compound & space group & functional & mean of the two principal surface stresses (tension positive) [N/m] \\
\hline
trigonal Ra₃O₂Te(10-11) surface & #164 & ML-r2SCAN & 0.55 \\